Output of a DFT surrogate for possibly hypothetical materials:

## amorphous Ga₂O₃-Al₂O₃-WO₃-SnO₂ (molar ratio 49.6:27.4:15.9:7.1)
ML-r2SCAN with HSE06's shift results
remark: a learned potential made the glass; this method failed a lab check
estimated Tauc gap: 4.19 eV

## hexagonal NiCo₃ (P6₃/mmc, No. 194), Co/Ni site exchange, charge: 0
ML-DFT (r2SCAN) results
energy to exchange two nearby atoms: 0.13 eV

## tetragonal SrNiBN (P4/nmm, No. 129), (1 0 1) slab
ML-DFT (r2SCAN) results
adsorption energy of F by r2SCAN: -2.45 eV

## indium arsenide/In₀.₉₃₇₅Ga₀.₀₆₂₅As₀.₈₁₂₅P₀.₁₈₇₅ interface, pseudomorphic on In₀.₈₁Al₀.₁₉As(001)
ML-HSE06 + spin-orbit coupling results
remark: this method failed a lab check
electron barrier from the first layer into the second: 0.09 eV

## KMg2(BF4)F4 (C2/m)
ML-DFT (r2SCAN) results
estimated band gap: 7.46 eV

## triclinic Nd₆C₅O₆ (P-1, No. 2), interstitial oxygen (Oᵢ)
ML-DD-RSH-CAM results
remark: further charges may be stable; 4f levels left out
transition level above valence band (0/-1): 1.18 eV

## Zr₅Ge₃ in contact with aluminum antimonide (110)
ML-r2SCAN with HSE06 band edges results
remark: this method failed a lab check
electron barrier: 0.83 eV

## Ibam SiSe2(100) on P63/mmc MgMoN2(10-12)
ML-r2SCAN+rVV10 with HSE06 band edges results
valence offset (film less substrate): -1.87 eV

## In2SnO5 (Cmcm), interstitial H
ML-r2SCAN with HSE06 band edges results
remark: further charges may be stable
transition level above valence band (+1/0): 2.88 eV

## tetragonal CdIn (I4₁/a, No. 88), In/Cd site exchange, charge: 0
ML-DFT (r2SCAN) results
energy to exchange two nearby atoms: 0.22 eV

## Ag3PPd4Se4I4 (I-4)
ML-DFT (r2SCAN) results
shear modulus: 10.4 GPa

## tetragonal RaNaTlAgRuF₁₀ (P-4m2, No. 115), thallium on the fluorine site (Tl_F)
ML-r2SCAN with HSE06 band edges results
remark: further charges may be stable
transition level above valence band (0/-1): 2.06 eV

## monoclinic double perovskite strontium cobalt tungstate
ML-r2SCAN+U results
hole mass: 5.2 m_e

## trigonal ordered Ge₀.₅Si₀.₅O₂ (P3₁21, No. 152), substitutional arsenic on the silicon site (As_Si)
an ML model of the study of a defect (r2SCAN, against HSE06's band edges, with one trapped carrier's self-interaction removed) results
remark: further charges may be stable
defect's formation energy in mid-gap, under the growth that favours it: 0.56 eV

## tetragonal Al₄C₂SeS (I-4, No. 82), substitutional fluorine on the sulfur site (F_S)
an ML model of the study of a defect (r2SCAN, against HSE06's band edges, with one trapped carrier's self-interaction removed) results
remark: further charges may be stable
defect's formation energy in mid-gap, under the growth that favours it: 0.91 eV

## monoclinic RbNaMg₃O₄ (Cm, No. 8)
ML-hybrid DFT (HSE06) results
estimated band gap: 4.39 eV